{"compound": "InSb0.0625As0.9375/GaSb0.9375As0.0625 interface, (001) orientation, at the in-plane lattice constant of GaAs", "method": "ML-HSE06 with spin–orbit coupling", "remark": "this method failed a lab check", "electron barrier from InAs0.9375Sb0.0625 into GaAs0.0625Sb0.9375 [eV]": 0.77}
{"compound": "Pd8SnP2 (10-1) surface", "space_group": "C2/m", "method": "ML-RPBE", "ΔE_ads(CO) at the RPBE level [eV]": -1.09}